formula; symmetry; system; functional; remark; result
interface between Ru(0001) and LiYF4(112); -; -; ML-r2SCAN+rVV10 with HSE06 band edges; -; Schottky barrier to the conduction band 4.2 eV
amorphous Si0.62C0.38 (ρ = 2.505 g/cm³); -; -; ML-r2SCAN+rVV10; a learned potential made the glass; formation energy per atom 0.3 eV atom⁻¹
orthorhombic Ti2O2N; Immm; -; ML-r²SCAN; -; bulk modulus K 224 GPa
AgCaBr3; R-3; (0001) surface; ML-r2SCAN+rVV10; -; ionization potential (IP) 7.1 eV
triclinic Ba2B10O17; P-1; (001) surface; ML-r²SCAN; -; ionization potential (IP) 6.6 eV
V4W4Mo5; C2/m; -; ML-r²SCAN; -; free-carrier plasma frequency 6.2 eV
orthorhombic KCu2GaSe2O8; Imm2; -; ML-r2SCAN+U; -; estimated bandgap 1.9 eV
orthorhombic C2H6MgO6 (magnesium formate dihydrate); Pbca; point defect H_i; ML-HSE; further charges may be stable; ε(+/0) − E_v 3.9 eV
hexagonal Zr (zirconium); P6_3/mmc; Bi at infinite dilution; ML-r²SCAN; -; solution energy referenced to the solute's elemental chemical potential -0.9 eV
tetragonal Nb6MoCr; I4/mmm; -; ML-r²SCAN; -; estimated bandgap 0.0 eV
orthorhombic FeGeF7; Pnna; (100) surface, from the bulk band edges; ML-HSE; -; ionization potential (IP) 12.0 eV
amorphous Se45Ga27Ge25Te3; -; -; an ML model of a learned potential; -; mass density 4.7 g/cm3
tetragonal Li2InAlS4; I-42m; (112) surface, from the bulk band edges; ML-HSE; -; ionization potential (IP) 7.2 eV
tetragonal WGaSn; P4/nmm; (001) surface; ML-RPBE; -; energy of adsorption of CH3 (GGA-RPBE) 0.8 eV
monoclinic AlAsSe3; P2_1; -; ML-r2SCAN+rVV10; -; estimated bandgap 1.7 eV
orthorhombic La2FeCu4Ge4; Immm; (011) surface; ML-RPBE; -; energy of adsorption of CO (GGA-RPBE) -1.0 eV